Neural-network predictions for possibly hypothetical materials (not first-principles results):

ZrNbMoN2 [P4/nmm] by ML-DFT (r2SCAN) → bulk modulus 282 GPa
CsTi2SbO6 [P-3] by ML-DFT (r2SCAN) → bulk modulus 33.4 GPa
Al<sub>3</sub>AuMg<sub>2</sub>Rh<sub>5</sub>Ti<sub>2</sub> [P-1] by ML-DFT-PBEsol → bulk modulus 161 GPa
BaBi<sub>3</sub>Zn [Pmn2<sub>1</sub>] by ML-r2SCAN+rVV10 → bulk modulus 37.8 GPa
CoGe<sub>2</sub>O<sub>11</sub>Ti<sub>3</sub> [P-1] by ML-DFT (r2SCAN) → bulk modulus 190 GPa
Co<sub>2</sub>Hf<sub>3</sub>La<sub>2</sub>N<sub>8</sub>Zr [Cmcm] by ML-DFT (r2SCAN) → bulk modulus 207 GPa
CoIr<sub>4</sub>Mo<sub>2</sub>Ni [P2/m] by ML-DFT (r2SCAN) → bulk modulus 303 GPa
AuGeRbSe<sub>3</sub> [C2/m] by ML-r2SCAN+rVV10 → bulk modulus 18.9 GPa
C6H4CuN6Se2 [P21/m] by ML-r2SCAN+rVV10 → bulk modulus 16.2 GPa
InS<sub>3</sub>Y [Ama2] by ML-r2SCAN+rVV10 → bulk modulus 31.3 GPa
N<sub>21</sub>U<sub>4</sub>Y<sub>12</sub>Zr<sub>3</sub> [P-6m2] by ML-DFT-PBEsol → bulk modulus 183 GPa
Ru<sub>9</sub>Sc<sub>6</sub>SnY<sub>2</sub> [Cm] by ML-DFT (r2SCAN) → bulk modulus 150 GPa
Mn<sub>2</sub>Nb<sub>2</sub>Si [P-3m1] by ML-DFT-PBEsol → bulk modulus 223 GPa
LiPmSmZn [P4mm] by ML-DFT (r2SCAN) → bulk modulus 38.0 GPa
As<sub>2</sub>S<sub>3</sub>SnY<sub>6</sub> [C2/m] by ML-DFT (r2SCAN) → bulk modulus 81 GPa
Ge<sub>5</sub>Tl<sub>11</sub> [P1] by ML-DFT (r2SCAN) → bulk modulus 30.7 GPa
CaAlBS4 [Ama2] by ML-DFT (r2SCAN) → bulk modulus 51.2 GPa
YAgAu [Cmcm] by ML-DFT (r2SCAN) → bulk modulus 94 GPa
TlCr4S8 [R-3m] by ML-DFT (r2SCAN) → bulk modulus 30.7 GPa
Co<sub>4</sub>CuGe<sub>12</sub>Ir<sub>6</sub> [P3] by ML-DFT (r2SCAN) → bulk modulus 175 GPa
Ge<sub>4</sub>Ni<sub>3</sub>Ru [Pm] by ML-DFT (r2SCAN) → bulk modulus 159 GPa
BSc<sub>4</sub>Te<sub>3</sub> [Cmmm] by ML-DFT (r2SCAN) → bulk modulus 71 GPa
GeMnMo<sub>2</sub>RuSi<sub>3</sub>Ti [Pmm2] by ML-DFT (r2SCAN) → bulk modulus 197 GPa
C<sub>2</sub>DyO<sub>6</sub>Rb [P1] by ML-DFT (r2SCAN) → bulk modulus 49.5 GPa